AlBGeO6Sr (R-3, rhombohedral), (0001) face, from the bulk band edges by ML-HSE06 hybrid DFT => ionisation energy 5.2 eV
CuGeN2 (C2/m, monoclinic), (1 0 0) face, from the bulk band edges by ML-HSE06 hybrid DFT => ionisation energy 6.1 eV